Learned estimates of DFT results for real and hypothetical materials (not calculations)

Crystal, Symmetry, Case, Theory, Remark, Result
amorphous Y58Si29Al8Bi5 oxide, -, -, ML-r²SCAN, a learned potential made the glass, static dielectric constant 13.8
Fe5NiY6, Cmmm, -, ML-r²SCAN, -, energy of formation 0.11 eV per atom
CaNiY, Cmcm, -, ML-r²SCAN, -, shear modulus 17.0 GPa
Sr5MgBPb4W, Cmcm, -, ML-r²SCAN, -, plasma frequency 1.95 eV
In0.4375Al0.5625As/In0.5Al0.5As on GaSb(001), -, -, ML-HSE06 + SOC, this method failed a lab check, electron barrier from the first layer into the second -0.07 eV
"Zr3O(10-11)/Sb2Se3(100) interface, fit 2", -, -, ML-r2SCAN+rVV10, this method failed a lab check, work of separation 3.03 J/m²
Ag23Br8LiS8(010) slab, Cm, -, ML-r²SCAN, -, surface energy 0.23 J/m²
Pa-3 SrN2O6(100) on I41/a ZrGeO4(001), -, -, ML-r2SCAN+rVV10 with HSE06 band edges, -, valence offset (film less substrate) -0.53 eV
KTl5O3, P2/m, Dy on K's site, ML-HSE06, further charges may be stable; 4f levels left out, transition level above valence band (0/-1) 1.38 eV
CaSe(100)/WB2(0001) interface, -, -, ML-r2SCAN+rVV10, this method failed a lab check, work of separation 1.64 J/m²
Bi2Ge2O7, I-42d, -, ML-PBE0, without LO-TO splitting, top optical phonon 846 cm⁻¹
Li solute in Co at 900 K, -, -, ML-r²SCAN, -, free energy of segregation to grain boundaries -0.23 eV
Cu8MoO48Ra16W7, Ama2, at 300 K, ML-r²SCAN, -, isotopically pure lattice thermal conductivity 1.67 W/(m K)
Bi3SbS7, P-1, F on S's site, ML-HSE06, further charges may be stable, transition level above valence band (+1/0) 1.45 eV
amorphous Zn87Ta13 oxide, -, -, ML-r2SCAN+rVV10, a learned potential made the glass, Young's modulus 91 GPa
Al4Ge2Hf2W, I4/mmm, -, ML-r²SCAN, -, resistivity at 300 K 28.4 μΩ cm